ML estimates.

Calculations on a vacancy on the Sb sublattice in MgSnSbP (I212121) with ML-HSE (remark: further charges may be stable) yield a transition level above valence band (0/-1) of 0.54 eV. With ML-r²SCAN, we obtain for titanium dissolved at low concentration in bcc molybdenum a heat of solution from its element of -0.98 eV.